Ca3O8Ta2 [#36] (at 300 K) was studied in ML-r2SCAN, where its isotopically pure κ_ph equals 3.3 W/mK.

Within ML-r2SCAN+rVV10 with HSE06 band edges, the Pt(100)/RbLaSe2(10-11) interface (remark: this method failed a lab check) is found to have a Schottky barrier to the conduction band of 1.32 eV.

Within ML-r2SCAN, AgIn5Y [#123] is found to have a free-carrier plasma frequency of 5.73 eV.

bilayer Ag2ClF(H2Te) was studied in ML-r2SCAN+rVV10 (remark: this method failed a lab check), where its separation work equals 0.505 J m⁻².

Within ML-r2SCAN with HSE06 band edges, the diamond(110)–Zr3Cu4Si2 interface (remark: this method failed a lab check) is found to have a Schottky barrier to the conduction band of 4.28 eV.

Be2F2IO2Ru [#2] was studied in ML-r2SCAN, where its estimated energy gap equals 0.41 eV.

Within ML-r2SCAN+rVV10 with HSE06 band edges, the Ag(111)/Rb2S(111) interface (remark: this method failed a lab check) is found to have a Schottky barrier to the conduction band of 1.88 eV.

Within ML-r2SCAN with HSE06 band edges, the 4H-SiC(000-1)–PtGa2 interface (remark: this method failed a lab check) is found to have a Schottky barrier to the conduction band of 1.40 eV.